Estimated by a model fitted to DFT

Within estimated r²SCAN, Mn migration by the interstitial mechanism in SiC (space group P63mc) (4H, charge 0) is found to have a migration barrier of 2.53 eV. Within ML-predicted HSE06, chlorine at the oxygen position neighboring manganese at the indium position (Cl_O–Mn_In) in cubic indium(III) oxide is found to have a pairing energy for neutral defects (positive if bound) of 0.23 eV. Silver at the zirconium position neighboring indium at the zirconium position (Ag_Zr–In_Zr) in HZO (HfZrO₄) (space group Pc) (ordered alloy) was studied in estimated HSE06, where its pairing energy for Fermi level at the host's own trapped hole's level (positive if bound) equals 0.55 eV. Within ML-predicted HSE06, Zn on Si's site next to interstitial Mn in diamond cubic Si (space group Fd-3m) is found to have a pairing energy for Fermi level at the conduction band minimum (positive if bound) of 1.32 eV. Re on In's site next to Y on Ga's site in InGaZnO4 (space group P2/m) (an ordered alloy) was studied in ML-predicted HSE06 (remark: shallow levels aren't counted), where its (4+/3+) thermodynamic transition level above the valence band edge equals 1.11 eV. Within ML-HSE06, fluorine at the oxygen position neighboring interstitial sodium (F_O–Naᵢ) in θ-aluminum oxide (remark: shallow levels aren't counted) is found to have a (2+/0) thermodynamic transition level below the conduction band edge of 1.46 eV. Nitrogen at the oxygen position neighboring interstitial manganese (N_O–Mnᵢ) in hafnia (HfO₂) (space group Pca2₁) was studied in surrogate HSE06 (remark: shallow levels aren't counted), where its (+/0) thermodynamic transition level above the valence band edge equals 3.17 eV. Within ML-estimated HSE06, sodium at the silicon position neighboring tin at the silicon position (Na_Si–Sn_Si) in α-quartz silicon dioxide is found to have a pairing energy for (Na_Si–Sn_Si)′′′ formed from Na_Si′′′ + Sn_Si× (positive if bound) of 0.23 eV. Within ML-predicted r²SCAN, Nb migration by the interstitial mechanism in GaN (space group P63mc) (wurtzite, charge +3) is found to have a migration barrier of 1.64 eV. Within ML-HSE06, calcium at the aluminum position neighboring tin at the aluminum position (Ca_Al–Sn_Al) in wurtzite aluminum nitride (remark: shallow levels aren't counted) is found to have a (+/0) thermodynamic transition level above the valence band edge of 0.66 eV. Bi migration by the interstitial mechanism in HfSiO4 (space group I41/amd) (zircon-type, charge +5) was studied in ML-estimated HSE06, where its migration barrier equals 1.84 eV. Ba migration by the interstitial mechanism in C (space group Fd-3m) (diamond-cubic, charge +2) was studied in ML-predicted HSE06, where its migration barrier equals 3.04 eV.